# Predictions of a model fitted to DFT for real and hypothetical materials (not simulated directly)

Calculations on Zn<sub>2</sub>RhLa<sub>8</sub> [No. 12] with ML-r²SCAN yield an elastic modulus c<sub>13</sub> of 27 GPa. Calculations on CaCu2ZnSi [I4mm] with ML-r²SCAN yield a ⟨ε<sub>2</sub>^inter⟩ (800–2500 nm) of 24.1. With ML-r²SCAN, we obtain for IrCd<sub>2</sub>Br<sub>6</sub> [No. 19] a saturation magnetization of 0.014 T. Calculations on non-crystalline La<sub>0.53</sub>B<sub>0.31</sub>Si<sub>0.16</sub>O<sub>1.312</sub>N<sub>0.179</sub> with ML-r²SCAN+rVV10 (remark: a learned potential made the glass) yield an average cation coordination number of 5.50.